Machine-learning estimates, not calculations

With ML-predicted HSE06, we obtain for Sr on Hf's site next to interstitial C in HfZrO4 (Pc) (an ordered alloy) (remark: shallow levels aren't counted) a -2/-4 level, VBM-referenced of 4.06 eV.

With ML-HSE06, we obtain for a complex of sulfur on the oxygen site and substitutional titanium on the aluminum sublattice in α-Al2O3 (remark: shallow levels aren't counted) a +3/+1 level relative to the VBM of 1.17 eV.

With ML-estimated HSE06, we obtain for the Ca_Zn-Sn_Zn complex in wurtzite ZnO (remark: shallow levels aren't counted) a transition level above valence band (+2/+1) of 2.37 eV.

Calculations on carbon on the boron site paired with a sodium atom occupying a boron site in bulk hexagonal BN with estimated HSE06 (remark: shallow levels aren't counted) yield a position of the 0/-1 level above the VBM of 1.92 eV.